According to ML-r2SCAN, the (0001) surface plane of intermetallic Pa2AlGaRh2 [R-3m] has a surface energy of 1.55 J/m2.
At the ML-r2SCAN level, a neutral vacancy on the oxygen sublattice in Co6RaO8 (cobalt radium oxide) [Fm-3m] (O-rich) shows a defect formation energy of 3.19 eV.